Surrogate-model predictions

cubic CuI(110) on KSnAs(10-10) by ML-estimated r2SCAN+rVV10 => work of separation 0.4 J/m^2
I4/mcm Ir3Si(001) on Pm-3m CuAu3(100) by ML-estimated r2SCAN+rVV10 => work of separation 3.74 J/m^2
In(110) on LuIr2(100) by ML-estimated r2SCAN+rVV10 => work of separation 2.73 J/m^2
P4/mmm NbIr(100) on Fm-3m LuS(100) by ML-estimated r2SCAN+rVV10 => work of separation 3.14 J/m^2